However they are worded, all statements below give machine-learned estimates of the named method's results, not calculations or measurements. Some random noise has been added.

Q: What is the surrogate HSE06 pair binding energy (neutral charge states, negative if unbound) for a single Cl atom replacing O as a nearest neighbour of a single Hf interstitial in hafnon, HfSiO4? A: -1.2 eV.
Modelling zinc-blende GaAs containing the H-on-As substitution and Au at an interstitial site as nearest neighbours with surrogate HSE06, one finds that the binding energy (separated minus paired, all defects neutral) is 2.6 eV.
Modelling Fe occupying one Y site and N on the O sublattice in adjacent positions in the bixbyite Y2O3 lattice (remark: all defects neutral) with surrogate HSE06, one finds that the binding energy is 1.2 eV.
In the surrogate HSE06 description of fluorite CaF2 containing the B interstitial and an interstitial Pd atom as nearest neighbours, the binding energy (neutral pair relative to its separate neutral parts, positive if bound) is 3.12 eV.
For the defect-defect binding energy for a single Co interstitial and interstitial vanadium in adjacent positions in the orthorhombic Si2N2O lattice (remark: all defects neutral), the surrogate HSE06 value is 2.7 eV.
